Estimates for ideal, clean interfaces

Within estimated r²SCAN+rVV10, Cmc21 MoP2(010) on Cmcm BaCu4S3(010) (remark: this method failed a lab check: work of separation) is found to have a work of separation W_sep of 0.57 J/m2. R-3m Ba2PCl(10-14) on I41/amd HfSiO4(110) was studied in estimated r²SCAN+rVV10, where its work of separation W_sep equals 0.62 J/m2. Within estimated r²SCAN+rVV10, Fd-3m YRh2(110)/P6_3/mmc Ti(0001) is found to have a work of separation W_sep of 4.97 J/m2. F-43m VFeSb(100) on Fm-3m CaS(100) was studied in estimated r²SCAN+rVV10, where its work of separation W_sep equals 1.34 J/m2. Within estimated r²SCAN+rVV10, Pm-3m HfIr3(111)/Pm-3m YPt3(111) is found to have a work of separation W_sep of 4.96 J/m2. Fm-3m PtIn2(110)/I4mm BaSrTi2O6(100) [perovskite (110)] was studied in estimated r²SCAN+rVV10 (remark: this method failed a lab check: work of separation), where its work of separation W_sep equals 0.89 J/m2. Within estimated r²SCAN+rVV10, P6/mmm ThNi2(10-10)/P2_1/m In6S7(101) (remark: this method failed a lab check: work of separation) is found to have a work of separation W_sep of 2.58 J/m2. Im-3m V(110)/Fm-3m Li2O(111) was studied in estimated r²SCAN+rVV10 (remark: this method failed a lab check: work of separation), where its work of separation W_sep equals 0.75 J/m2.